At the ML-DFT-r2SCAN level, an amorphous SiO₂/HfO₂ stack with an oxide layer whose cations are 50% vanadium and 50% promethium (remark: a learned potential made the glass; this method failed a lab check; the HfO2 is largely crystalline) shows a threshold shift of -0.317 V.